A fitted model's guesses for materials that may not exist:

ML-r²SCAN run on Na2YIO6 (P21/c), at 300 kelvin finished: median lifetime (heat carriers) = 6 ps
ML-r²SCAN run on Na3AlP3O9N (P213), at 300 kelvin finished: median lifetime (heat carriers) = 8 ps
ML-r²SCAN run on Y2CuO4 (P4/ncc), at 300 K finished: median lifetime (heat carriers) = 7 ps
ML-r2SCAN+rVV10 run on AgIn3P2S2 (P-4m2), at 300 kelvin finished: median lifetime (heat carriers) = 6 ps
ML-r2SCAN+U run on Zn3NiTe4O16 (C2), at 300 K finished: median lifetime (heat carriers) = 16 ps
ML-r²SCAN run on ScMg2Cr3S8 (R-3m), at 300 kelvin finished: median lifetime (heat carriers) = 36 ps
ML-r2SCAN+U run on BaAu2F8 (P21/c), at 300 kelvin finished: median lifetime (heat carriers) = 6 ps
ML-r2SCAN+rVV10 run on CsCuSe3 (C2/c), at 300 kelvin finished: median lifetime (heat carriers) = 7 ps
ML-r2SCAN+rVV10 run on Mg2Hg2SeS3 (I-42d), at 300 K finished: median lifetime (heat carriers) = 5 ps
ML-r²SCAN run on TiSnN2 (Pna21), at 300 K finished: median lifetime (heat carriers) = 30 ps
ML-r²SCAN run on Na6BeZn4HgP6 (P2/m), at 300 kelvin finished: median lifetime (heat carriers) = 7 ps
ML-r²SCAN run on Cu2MgSiTe2S2 (C2), at 300 K finished: median lifetime (heat carriers) = 49 ps
ML-r²SCAN run on SrMg5CdGaSb7 (P-1), at 300 kelvin finished: median lifetime (heat carriers) = 12 ps
ML-r²SCAN run on MgCoRhS4 (Imma), at 300 kelvin finished: median lifetime (heat carriers) = 39 ps
ML-r²SCAN run on KHoW2O8 (P2/c), at 300 kelvin finished: median lifetime (heat carriers) = 4 ps
ML-r²SCAN run on Rb6O2BrCl (Cmmm), at 300 kelvin finished: median lifetime (heat carriers) = 2.0 ps